Q: What does ML-r2SCAN+rVV10 with HSE06 band edges give for Pnma Cr3C2(001)/P42/nmc HgI2(001) (remark: this method failed a lab check)?
A: The Schottky barrier to the conduction band is 0.0 eV.

Q: What does ML-r2SCAN+rVV10 with HSE06 band edges give for P63/mmc Re(10-10)/P-3m1 PtS2(0001), lattice match 2 (remark: this method failed a lab check)?
A: The Schottky barrier to the conduction band is 0.7 eV.

Task: estimate the ML-r2SCAN+rVV10 with HSE06 band edges result for Fm-3m VH2(111)/Fm-3m Na2Te(111) (remark: this method failed a lab check).
Answer: Schottky barrier to the conduction band 1.3 eV

Task: estimate the ML-r2SCAN+rVV10 with HSE06 band edges result for C2/m Ni3Sn4(100)/Pnna SnWO4(100) (remark: this method failed a lab check).
Answer: Schottky barrier to the conduction band 0.2 eV

Q: What does ML-r2SCAN+rVV10 with HSE06 band edges give for P4/mcc TaTe4(100)/F-43m ScPdSb(110) (remark: this method failed a lab check)?
A: The Schottky barrier to the conduction band is 0.5 eV.

Task: estimate the ML-r2SCAN+rVV10 with HSE06 band edges result for Im-3m Cr(111)/R-3m Sb2Te3(0001) (remark: this method failed a lab check).
Answer: Schottky barrier to the conduction band -0.1 eV

Task: estimate the ML-r2SCAN+rVV10 with HSE06 band edges result for P-6m2 WC(10-10)/R-3m Ba2NF(10-14) (remark: this method failed a lab check).
Answer: Schottky barrier to the conduction band 1.1 eV

Q: What does ML-r2SCAN+rVV10 with HSE06 band edges give for Im-3m W(110)/Pnma GdAlO3(100) (remark: this method failed a lab check; 4f levels left out)?
A: The Schottky barrier to the conduction band is 2.5 eV.

Task: estimate the ML-r2SCAN+rVV10 with HSE06 band edges result for Fm-3m ZrN(100) on P4/nmm ThOTe(001) (remark: this method failed a lab check).
Answer: Schottky barrier to the conduction band -0.3 eV

Task: estimate the ML-r2SCAN+rVV10 with HSE06 band edges result for Pmmn CuTe(001)/P6322 BaAl2O4(0001) (remark: this method failed a lab check).
Answer: Schottky barrier to the conduction band 3.7 eV

Q: What does ML-r2SCAN+rVV10 with HSE06 band edges give for P-6m2 WN(0001) on Fm-3m MgSe(100), fit 2 (remark: this method failed a lab check)?
A: The Schottky barrier to the conduction band is -0.1 eV.

Q: What does ML-r2SCAN+rVV10 with HSE06 band edges give for Fd-3m PrPt2(100)/Pm-3m LaAlO3(110) (remark: this method failed a lab check; 4f levels left out)?
A: The Schottky barrier to the conduction band is 1.2 eV.

Task: estimate the ML-r2SCAN+rVV10 with HSE06 band edges result for P4/mmm CoPt(001)/Fm-3m K2Te(110), lattice match 3 (remark: this method failed a lab check).
Answer: Schottky barrier to the conduction band 0.7 eV

Task: estimate the ML-r2SCAN+rVV10 with HSE06 band edges result for P42/mnm MoO2(100)/P21/m HfSe3(001) (remark: this method failed a lab check).
Answer: Schottky barrier to the conduction band 0.9 eV

Q: What does ML-r2SCAN+rVV10 with HSE06 band edges give for P4/mbm Nb3B2(111)/Fdd2 PdF4(100) (remark: this method failed a lab check)?
A: The Schottky barrier to the conduction band is 1.0 eV.

Q: What does ML-r2SCAN+rVV10 with HSE06 band edges give for I4/mmm ZrH2(112)/P3221 SiO2(10-10) (remark: this method failed a lab check)?
A: The Schottky barrier to the conduction band is 3.0 eV.